Neither calculated nor measured, every value below is a machine-learned model's estimate of what the named method would find. Some random noise has been added.

Question: For a defect pair in 4H-SiC with Na at a site normally held by Si next to Se at a site normally held by C, what is the neutral complex binding energy in ML-predicted HSE06? Answer: 4.1 eV.
Note that the ML-predicted r2SCAN relaxed work of separation for the In(101)/Al-ended V2AlC(0001) (211 MAX structure) boundary decorated with Cl impurities at 4.6e14 cm⁻² (remark: not checked against measurements) is 0.6 J/m2.
When a cluster of four Mg substituted next to a vacancy in silicon after capturing the W interstitial is treated with ML-predicted HSE06, the attachment energy (one extra neutral interstitial joining a neutral cluster, positive if bound) is 2.4 eV.
ML-predicted r2SCAN+rVV10 predicts the work of adhesion (energy per area to part the interface into relaxed surfaces, leaving the impurity where the energy is lower) for an overlayer of Na(110) on TaN-ended TaN(0001) (ε-TaN structure) with N impurities at 1.4e15 cm⁻² at the buried interface (remark: this method has passed no lab check, and failed one on pairs that react) to be 0.3 J/m2.
In the case of Bi(0001) on V-ended aluminium diboride-type VB2(0001) with 1.4e15 N atoms per square centimetre trapped beneath the film (remark: this method has passed no lab check, and failed one on pairs that react), the relaxed interfacial work of separation from ML-predicted r2SCAN+rVV10 is 0.34 J/m².
At the ML-predicted HSE06 level, the binding energy (neutral pair relative to its separate neutral parts, positive if bound) for the first-neighbour pair formed by F at an interstitial site and Al occupying one B site in bulk hexagonal BN is 2.0 eV.
The entry for a vacancy with three C and one Te on neighbouring lattice sites in Ge (remark: all defects neutral) records the ML-predicted HSE06 cumulative binding energy as 3.3 eV.
What does ML-predicted r2SCAN give for the interfacial segregation energy (energy at the preferred interface site, taking the semiconductor interior as zero) of a single Mn interstitial where ZrGe2 (C49) meets SiGe(110) (remark: an idealized interface)? -2.14 eV.
Modelling an extra O atom between lattice sites with the Ta_Al substitutional defect as its nearest neighbour in Al2O3 (C2/m) with ML-predicted HSE06, one finds that the defect binding energy (pair and separate parts all uncharged, positive means bound) is 5.6 eV.
For one F atom in an interstitial position in the first coordination shell of substitutional Cd in Si (Fd-3m), the binding energy (energy released when two neutral defects form a neutral pair) at the ML-predicted HSE06 level of theory is 1.88 eV.
The table lists the ML-predicted r2SCAN best-site segregation energy for the Zr_i defect sitting between the LaGe (relaxed from COD 7222537) film and the Ge(001) surface (remark: an idealized interface) as -2.49 eV.
Note that the ML-predicted HSE06 neutral-pair binding energy for the nearest-neighbour configuration of a single Hf interstitial and substitutional Mo on the Ti site in TiO2 (I41/amd) is 2.5 eV.
The ML-predicted r2SCAN value of the interface segregation energy for an interface between amorphous HfO2 and Si3Ge(001) containing a single C atom replacing Si (remark: an idealized interface; a learned potential made the glass) is -1.73 eV.
In the ML-predicted r2SCAN description of the Ag(111)/Ti-ended Ti5Si3(0001) (Mn5Si3 structure) boundary decorated with 6.3 Mg atoms per square nanometre (remark: not checked against measurements), the relaxed separation energy per unit area is 2.3 J/m2.
Based on ML-predicted r2SCAN, the work of adhesion (energy per area to part the interface into relaxed surfaces, leaving the impurity where the energy is lower) for Cu(111) on Co2Si-type Ni2Si(210) with S at a coverage of 0.45 ML trapped beneath the film (remark: not checked against measurements) is estimated at 1.22 J/m².
